Task: estimate the ML-r2SCAN result for Ca1 Cu1 F6 Pd1 in P-31c, No. 163.
Answer: mh* 13.2 m₀

Task: estimate the ML-r2SCAN result for C2 Cl1 Cs1 N2 Ni1 in I4/mmm, No. 139.
Answer: mh* 1.80 m₀

Task: estimate the ML-r2SCAN result for BeB3O4(OH)3·H2O in P21, No. 4.
Answer: mh* 10.9 m₀

Task: estimate the ML-r2SCAN+rVV10 result for C11H17VO9Zn in P-42m, No. 111.
Answer: mh* 7.5 m₀

Task: estimate the ML-r2SCAN+rVV10 result for BaLa2Ge2Te8 in Cc.
Answer: mh* 0.81 m₀

Task: estimate the ML-r2SCAN+U result for F4 Na1 Ti1 in Pbcn, No. 60.
Answer: mh* 27.2 m₀

Task: estimate the ML-r2SCAN result for Mo1 Na1 O8 Pu1 S1 in I-4, No. 82.
Answer: mh* 28.7 m₀

Task: estimate the ML-r2SCAN result for CsLiTmF5 in P21/c.
Answer: mh* 15.8 m₀

Task: estimate the ML-r2SCAN+rVV10 result for LaNHCl in P63mc.
Answer: mh* 3.4 m₀

Q: What does ML-r2SCAN+rVV10 give for C3H3KN10O2 in P-1, No. 2?
A: The mh* is 12.2 m₀.

Task: estimate the ML-r2SCAN result for Cs4 O18 P6 Sr1 in P31c, No. 159.
Answer: mh* 24.8 m₀

Task: estimate the ML-r2SCAN+U result for Ba3 Cr3 O11 Si2 in P21/c, No. 14.
Answer: mh* 20.6 m₀

Q: What does ML-r2SCAN+rVV10 give for Ca4 P3 in Pbam, No. 55?
A: The mh* is 0.81 m₀.

Q: What does ML-r2SCAN give for Bi1 O19 Ta7 in P-6c2, No. 188?
A: The mh* is 4.9 m₀.

Task: estimate the ML-r2SCAN+U result for Mn5(HAsO4)2(AsO4)2·10H2O in P-1, No. 2.
Answer: mh* 22.2 m₀

Task: estimate the ML-r2SCAN+rVV10 result for Mg4 P3 Rb1 in P4/mmm, No. 123.
Answer: mh* 1.09 m₀